Surrogate-model predictions

Q: What does estimated HSE06 give for the N_O-Si_Sn complex in rutile SnO2 in P42/mnm (remark: shallow levels aren't counted)?
A: The transition level below conduction band (+2/0) is 1.58 eV.

Q: What does estimated HSE06 give for the Mg_Zr-N_i pair in monoclinic ZrO2?
A: The fixed-charge binding energy for Mg_Zr(-2) + N_i(-1) → Mg_Zr–N_i(-3) is -0.04 eV.

Task: estimate the ML-HSE06 result for a substitutional As dopant complexed with a substitutional vanadium dopant in diamond cubic Si in Fd-3m, no. 227 (remark: shallow levels aren't counted).
Answer: (1+/0) charge transition level above the VBM 0.45 eV

Task: estimate the ML-estimated HSE06 result for migration of interstitial tungsten in HfO2 in Pca21 (polar orthorhombic, charge 0).
Answer: energy barrier for diffusion (excluding formation) 2.43 eV

Q: What does surrogate HSE06 give for the nearest-neighbour pair of the In_As substitutional defect and substitutional Hf on the Ga site in CuAu-I ordered InGaAs2 (an ordered alloy)?
A: The binding energy of the pair in charge state 0 is 0.57 eV.

Q: What does estimated r2SCAN give for Ta on interstitial sites in charge state +2 in WSe2 (bulk 2H)?
A: The energy barrier for diffusion (excluding formation) is 1.73 eV.

Q: What does surrogate r2SCAN give for diffusing As interstitials, q = -1 in SnO (tetragonal)?
A: The migration barrier is 0.91 eV.

Q: What does ML-predicted HSE06 give for an O atom occupying a Si site next to an extra, interstitial N atom in 4H-SiC?
A: The association energy for O_Si(+1) + N_i(0) → O_Si–N_i(+1) is 2.85 eV.

Task: estimate the ML-predicted HSE06 result for the As_O-C_O pair in wurtzite ZnO in P63mc (remark: shallow levels aren't counted).
Answer: transition level below conduction band (+1/0) 0.98 eV

Task: estimate the ML-estimated HSE06 result for a single Sn atom replacing Ga adjacent to W on the Ga sublattice in wurtzite GaN in P63mc (remark: shallow levels aren't counted).
Answer: thermodynamic +4/+3 level above the valence band 0.71 eV

Task: estimate the estimated HSE06 result for Mo migration by the vacancy mechanism in Ga2O3 in C2/m (β-phase, on Ga's site, paired with a vacancy of Ga, charge -2).
Answer: migration barrier 2.51 eV

Q: What does ML-estimated HSE06 give for interstitial Cu next to interstitial H in zinc-blende GaAs?
A: The binding energy (Fermi level at the valence band's top) is -0.12 eV.

Q: What does ML-predicted HSE06 give for the 1NN complex of a single As atom replacing S with the As_S substitutional defect in 2H-WS2 in P63/mmc?
A: The equilibrium binding energy at the conduction band's bottom is -0.38 eV.

Q: What does surrogate HSE06 give for substitutional Cd on the Al sublattice next to P on the La site in rhombohedral LaAlO3 in R-3c (remark: shallow levels aren't counted)?
A: The (-3/-4) level measured from the valence band maximum is 5.12 eV.

Q: What does ML-estimated HSE06 give for an extra, interstitial Li atom beside interstitial Cl in Ge-I?
A: The binding energy in the neutral charge state is 0.46 eV.

Task: estimate the estimated HSE06 result for lanthanum in place of one germanium atom paired with interstitial chromium in α-quartz GeO2 in P3121.
Answer: neutral-state association energy 3.75 eV

Q: What does ML-predicted HSE06 give for Ag on Ga's site next to interstitial Cu in zinc-blende GaSb in F-43m?
A: The complex binding energy for total charge -1 is 0.63 eV.

Q: What does surrogate HSE06 give for O at a site normally held by C and the Cl_C substitutional defect on neighbouring sites in diamond?
A: The energy gain upon Cl_C(+1) + O_C(0) → Cl_C–O_C(+1) is 6.03 eV.

Task: estimate the ML-HSE06 result for substitutional zirconium on the silicon sublattice paired with an extra, interstitial silicon atom in Si2N2O in Cmc21.
Answer: binding energy in the neutral charge state 1.17 eV

Task: estimate the estimated HSE06 result for a single As atom replacing Ce paired with Sc substituting for Ce at nearest-neighbour distance in ceria (CeO2) in Fm-3m.
Answer: defect-pair binding energy for As_Ce(-1) + Sc_Ce(-1) → As_Ce–Sc_Ce(-2) 0.22 eV

Q: What does ML-predicted HSE06 give for substitutional Si on the Mo site directly beside a single Al atom replacing Mo in 2H-MoS2?
A: The binding energy (positive if they attract) (Al_Mo(-1) + Si_Mo(0) → Al_Mo–Si_Mo(-1)) is 0.39 eV.

Q: What does surrogate HSE06 give for a vacant Ti site next to a Ni interstitial in tetragonal SrTiO3 (remark: shallow levels aren't counted)?
A: The +2/+1 charge-state transition energy above the VBM is 1.09 eV.

Task: estimate the estimated HSE06 result for the first-neighbour pair formed by substitutional Li on the Al site and the Fe-on-Al substitution in wurtzite AlN in P63mc (remark: shallow levels aren't counted).
Answer: transition level above valence band (0/-1) 1.14 eV

Task: estimate the estimated HSE06 result for C on O's site next to interstitial Si in α-quartz SiO2 in P3221 (remark: shallow levels aren't counted).
Answer: location of ε(+3/+2) above the valence band edge 0.16 eV